Estimated by a model fitted to DFT

With ML-predicted HSE06, we obtain for Fe on Ga's site next to interstitial Be in β-Ga2O3 a complex binding energy with E_F at mid-gap of 0.01 eV.
With surrogate HSE06, we obtain for a Cu interstitial paired with an O_i interstitial in alpha-Al2O3 (R-3c) a neutral complex dissociation energy of 4.56 eV.
Calculations on N on O's site next to interstitial Co in monoclinic HfO2 with ML-estimated HSE06 yield a binding energy for E_F pinned at the host's own trapped hole's level of -2.47 eV.